Properties predicted by machine learning for possibly hypothetical materials.

[ML-r²SCAN+rVV10] NiAl(110) on a Mg-terminated KMgF3(001) substrate (remark: this method failed a lab check): interface separation energy = 0.51 J m⁻²
[ML-r²SCAN+rVV10] Ta(110) on a SrF2(110) substrate (remark: this method failed a lab check): interface separation energy = 0.72 J m⁻²
[ML-r²SCAN+rVV10] Sb(0001) on Ta2Si(101) (CuAl2 structure) (remark: this method failed a lab check): interface separation energy = 1.84 J m⁻²
[ML-r²SCAN+rVV10] Pd(111) on BaO-ended BaTiO3(001) (cubic perovskite structure) (remark: this method failed a lab check): interface separation energy = 0.87 J m⁻²
[ML-r²SCAN+rVV10] Al(111) on a Hf-terminated SrHfO3(101) substrate (remark: this method failed a lab check): interface separation energy = 1.24 J m⁻²
[ML-r²SCAN+rVV10] CuPd(110) on a diamond-type C(110) substrate (remark: this method failed a lab check): interface separation energy = 3.78 J m⁻²
[ML-r²SCAN+rVV10] Pt(001) on a N-terminated ε-TaN-type TaN(11−21) substrate (remark: this method failed a lab check): interface separation energy = 3.60 J m⁻²
[ML-r²SCAN+rVV10] CuZn(110) on a SrHfO3(001) substrate (remark: this method failed a lab check): interface separation energy = 1.12 J m⁻²
[ML-r²SCAN+rVV10] Fe(110) on a Nb-terminated Nb2AlC(0001) substrate (remark: this method failed a lab check): interface separation energy = 5.06 J m⁻²
[ML-r²SCAN+rVV10] K(110) on a NaF(110) substrate (remark: this method failed a lab check): interface separation energy = 0.32 J m⁻²
[ML-r²SCAN+rVV10] Ag(001) on a SnO2(101) substrate (remark: this method failed a lab check): interface separation energy = 1.35 J m⁻²
[ML-r²SCAN+rVV10] Os(0001) on a Ta2O5(100) substrate (remark: this method failed a lab check): interface separation energy = 1.36 J m⁻²
[ML-r²SCAN+rVV10] Sr(111) on a Hf-terminated SrHfO3(010) substrate (remark: this method failed a lab check): interface separation energy = 1.41 J m⁻²
[ML-r²SCAN+rVV10] Cu(001) on a Sr-terminated SrHfO3(101) substrate (remark: this method failed a lab check): interface separation energy = 1.09 J m⁻²
[ML-r²SCAN+rVV10] CuPd(110) on a RuSi(110) substrate (remark: this method failed a lab check): interface separation energy = 3.67 J m⁻²
[ML-r²SCAN+rVV10] Ag(111) on a LaOBr(001) substrate (remark: this method failed a lab check): interface separation energy = 0.36 J m⁻²
[ML-r²SCAN+rVV10] Ga(010) on a β-gallia-type Al2O3(100) substrate (remark: this method failed a lab check): interface separation energy = 0.29 J m⁻²
[ML-r²SCAN+rVV10] Al(111) on a LaScO3(100) substrate (remark: this method failed a lab check): interface separation energy = 1.28 J m⁻²
[ML-r²SCAN+rVV10] Cu(111) on a ZnTiO3(0001) substrate (remark: this method failed a lab check): interface separation energy = 1.09 J m⁻²
[ML-r²SCAN+rVV10] Ti(0001) on W2B(101) (CuAl2 structure) (remark: this method failed a lab check): interface separation energy = 5.54 J m⁻²
[ML-r²SCAN+rVV10] Pd(111) on a CoSi2(110) substrate (remark: this method failed a lab check): interface separation energy = 4.32 J m⁻²
[ML-r²SCAN+rVV10] CuAu(101) on a VB(111) substrate (remark: this method failed a lab check): interface separation energy = 3.16 J m⁻²
[ML-r²SCAN+rVV10] Pt(001) on a Li2SiO3(100) substrate (remark: this method failed a lab check): interface separation energy = 0.71 J m⁻²
[ML-r²SCAN+rVV10] Al(001) on a V2O5(001) substrate (remark: this method failed a lab check): interface separation energy = 2.35 J m⁻²